# Learned estimates of DFT results for real and hypothetical materials (not calculations)

crystal & space group & theory & ρ [g/cm^3] \\
\hline
AgCu4Zn & F-43m, No. 216 & ML-r²SCAN & 9.1 \\